Machine-learning estimates, not calculations

F-43m GaN(111)B on P-3m1 HfS2(0001) | ML-r²SCAN+rVV10 | ideal work of separation (W$_{sep}$): 0.58 J m-2
P-4m2 CdZnTe$_2$(001) [zincblende (100)] on I4/mcm rubidium azide (101) | ML-r²SCAN+rVV10 | ideal work of separation (W$_{sep}$): 0.39 J m-2
strontium oxide (110) covered by titanium aluminide (101) | ML-r²SCAN+rVV10 (remark: this method failed a lab check: a work of adhesion's change between two substrates) | separation work: 2.05 J m-2
P6/mmm NbB2(11-20) on Cmc21 Bi2SiO5(100) | ML-r²SCAN+rVV10 (remark: this method failed a lab check: work of separation) | ideal work of separation (W$_{sep}$): 2.42 J m-2